# A fitted model's guesses for possibly hypothetical materials

* BaMgIn2Ga (I-4m2): ML-r²SCAN 66 component of the elastic stiffness tensor in Voigt notation 28 GPa
* orthorhombic SnAgHf4N2 (No. 38): ML-r²SCAN R at λ = 633 nm 56 %
* TiN (Fm-3m): ML-r²SCAN vibrational Helmholtz energy A_vib at 600 K -17 meV per atom
* tetragonal Bi4Ni3RuHf2 (No. 115): ML-r²SCAN plasmonic FOM (−Re ε/Im ε) at 633 nm 0.0
* triclinic Ca3PbS4 (No. 1): ML-r²SCAN vibrational Helmholtz energy A_vib at 1000 K -386 meV per atom
* rhombohedral MoSn2La12RbO24 (No. 148): ML-r²SCAN energy of the lowest non-ferromagnetic order relative to the ferromagnetic state 0 meV per magnetic atom
* hexagonal Zn2Ir3Sc (No. 194): ML-r²SCAN (ρλ)_max (worst transport axis) 16 ×10⁻¹⁶ Ω m²
* monoclinic RhAsSe4 (No. 12): ML-r²SCAN+rVV10 ⟨ω_ph⟩ 162 cm⁻¹